Compound; Space group; Functional; Remark; Highest optical phonon frequency at Γ [cm-1]
KIn(CN)4; I41/a, no. 88; ML-DFT-r2SCAN; without LO-TO splitting; 2301
SbZnTe2; I-42d, no. 122; ML-r²SCAN+rVV10; without LO-TO splitting; 178